Pb2ZrTiO6 [R3m], Cl on O's site | ML-HSE (remark: further charges may be stable) | transition level above valence band (+1/0) 3.26 eV